Hf4Np2Ga8SiSn (space group Pmm2), (100) surface / ML-DFT-r2SCAN / WF: 4.1 eV
Al₉Ti₃₆Ta₂Ge₂C₂₅ (space group R3m, no. 160), neutral vacant aluminum site, Al-rich chemical potentials / ML-DFT-r2SCAN / defect formation energy: 1.9 eV
monolayer arsenene on PtTe / ML-r²SCAN+rVV10 with HSE06 band edges (remark: this method failed a lab check) / n-type SBH: 1.1 eV
amorphous Ti-Ta-Sr-O (cation ratio Ti:Ta:Sr = 61:25:14) / ML-r²SCAN with HSE06's shift (remark: a learned potential made the glass; this method failed a lab check) / estimated Tauc optical gap: 4.2 eV